1. Ti15Mo5N19 (titanium molybdenum nitride) [P4/m], (120) facet: ML-RPBE H2O adsorption energy using the revised PBE functional of Hammer, Hansen and Nørskov -0.5 eV
2. Zn32S31 (zinc sulfide) [P-43m], native S interstitial, growth conditions giving the lowest defect formation energy: ML-r2SCAN with HSE06 band edges (remark: further charges may be stable) defect formation energy E^f for a mid-gap Fermi level 2.1 eV